# Learned estimates of DFT results for possibly hypothetical materials (not simulated directly)

| compound | space group | method | G [GPa] |
|---|---|---|---|
| Rh₃Sc₂Y₃Sm₇ | Pmmm | ML-r2SCAN | 22.4 |
| V₄Cr₂Se₉ | C2/c | ML-r2SCAN+rVV10 | 43.1 |
| Sn₆As₄OS | P1 | ML-r2SCAN | 16.4 |
| MgMn₄Ta | F4̄3m | ML-r2SCAN | 82 |
| PdSnSi | F-43m | ML-r2SCAN | 16.7 |
| BiTa₄Ba₂Fr₂Cl₂₄F₆ | P1 | ML-r2SCAN | 4.67 |
| SrZnV(AsO4)2 | P-1 | ML-r2SCAN+U | 36.5 |
| Ta₁₅Er₈C₁₄ | R3̄m | ML-r2SCAN | 118 |
| MnSr₄P₄ | P3̄m1 | ML-r2SCAN+rVV10 | 24.5 |
| In₂SiSe | I4̄2d | ML-r2SCAN | 23.4 |
| La18In4As9P2S3 | P-4m2 | ML-r2SCAN+rVV10 | 37.6 |
| HfSi2Pt3Se3O6 | Pnma | ML-r2SCAN+rVV10 | 30.1 |